Calculated results with some random noise added

| formula | case | functional | result |
|---|---|---|---|
| baddeleyite (zirconium dioxide) | pair made of a niobium substitutional on zirconium and an oxygen monovacancy | approximate HSE06 | (2-/-) defect level above the top of the valence band 5.12 eV |
| 4H-silicon carbide | pair made of a boron substitutional on carbon and an oxygen substitutional on carbon | approximate HSE06 | binding energy Eb for (B_C–O_C)⁺ from B_C⁻ + O_C²⁺ (positive = bound) 1.21 eV |